Estimates for ideal, clean interfaces

estimated r²SCAN+rVV10 predicts that zirconium disilicide (001) (Cmcm) on a molybdenum(100) (Im-3m) substrate has a work of interfacial separation of 4.52 J/m².
estimated r²SCAN+rVV10 gives platinum(110) (Fm-3m) on a germanium(111) (Fd-3m) substrate (remark: this method failed a lab check: work of separation) a work of interfacial separation of 3.27 J/m².
estimated r²SCAN+rVV10 predicts that lanthanum antimonide (100) (Fm-3m) on an YNiBi(110) (F-43m) substrate (remark: this method failed a lab check: work of separation) has a work of interfacial separation of 1.23 J/m².
estimated r²SCAN+rVV10 gives Fm-3m Ir2P(100) on R-3c PrAlO3(01-12) (remark: this method failed a lab check: work of separation) a work of interfacial separation of 1.91 J/m².
estimated r²SCAN+rVV10 predicts that Ta3B2(100) (P4/mbm) on a magnesium metavanadate (001) (C2/m) substrate (remark: this method failed a lab check: work of separation) has a work of interfacial separation of 2.24 J/m².
estimated r²SCAN+rVV10 gives Co2MnGe(100) (Fm-3m) on a ruthenium diphosphide (101) (Pnnm) substrate (remark: this method failed a lab check: work of separation) a work of interfacial separation of 4.03 J/m².
estimated r²SCAN+rVV10 gives tungsten carbide (10-10) (P-6m2) on an indium monoselenide (0001) (P6_3/mmc) substrate (remark: this method failed a lab check: work of separation) a work of interfacial separation of 0.31 J/m².
estimated r²SCAN+rVV10 gives Hf2Ge(211) (I4/mcm) on a pentavanadium trisilicide (100) (I4/mcm) substrate a work of interfacial separation of 3.98 J/m².
estimated r²SCAN+rVV10 gives CuAu(101) (P4/mmm) on a titanium monoxide (20-1) (C2/m) substrate a work of interfacial separation of 2.35 J/m².
estimated r²SCAN+rVV10 gives gallium(010)/orthorhombic perovskite-type sodium tantalate (001) (remark: this method failed a lab check: a work of adhesion's change between two substrates) a work of separation (WoS) of 0.77 J/m².
estimated r²SCAN+rVV10 predicts that scandium vanadate (101) (I4_1/amd) on an indium disilicate (010) (C2/m) substrate has a work of interfacial separation of 1.4 J/m².
estimated r²SCAN+rVV10 gives niobium(110) (Im-3m) on a LaPt2(111) (Fd-3m) substrate a work of interfacial separation of 3.23 J/m².
estimated r²SCAN+rVV10 predicts that Nb3Au(110) (Pm-3n) on a scandium trialuminide (110) (Pm-3m) substrate has a work of interfacial separation of 3.6 J/m².
estimated r²SCAN+rVV10 gives F-43m BN(110) on R-3m Bi2Se3(0001) a work of interfacial separation of 0.33 J/m².
estimated r²SCAN+rVV10 predicts that silver selenate (001) (Fddd) on a titanium dioxide (101) (I4_1/amd) substrate has a work of interfacial separation of 0.87 J/m².
estimated r²SCAN+rVV10 gives titanium(0001)/YB-terminated aluminium diboride-type yttrium diboride (11−21) (remark: this method has passed no lab check, and failed one on pairs that react) a work of separation (WoS) of 4 J/m².
estimated r²SCAN+rVV10 predicts that CoGa(111) (Pm-3m) on a Mo3Ge(100) (Pm-3n) substrate has a work of interfacial separation of 4.81 J/m².
estimated r²SCAN+rVV10 predicts that zinc tin phosphide (110) (I-42d) on a copper tantalum selenide (110) (P-43m) substrate has a work of interfacial separation of 0.84 J/m².
estimated r²SCAN+rVV10 gives niobium(110) (Im-3m) on a lanthanum aluminate (01-12) (R-3c) substrate (remark: this method failed a lab check: work of separation) a work of interfacial separation of 1.71 J/m².
estimated r²SCAN+rVV10 predicts that calcium molybdate (001) (I4_1/a) on a gallium oxide (01-12) (R-3c) substrate has a work of interfacial separation of 1.63 J/m².
estimated r²SCAN+rVV10 predicts that P63/mmc Nd(0001) on Pm-3m YbIn(111) has a work of interfacial separation of 1.86 J/m².
estimated r²SCAN+rVV10 gives Fm-3m Co2FeSi(110) on Pnma Ca3AsN(100) (remark: this method failed a lab check: work of separation) a work of interfacial separation of 1.66 J/m².
estimated r²SCAN+rVV10 predicts that beryllium(0001) (P6_3/mmc) on a Ba2ZrO4(001) (I4/mmm) substrate (remark: this method failed a lab check: work of separation) has a work of interfacial separation of 0.67 J/m².
estimated r²SCAN+rVV10 predicts that zirconium monotelluride (10-10) (P-6m2) on a Ba2PdF6(100) (Cmce) substrate (remark: this method failed a lab check: work of separation) has a work of interfacial separation of 0.71 J/m².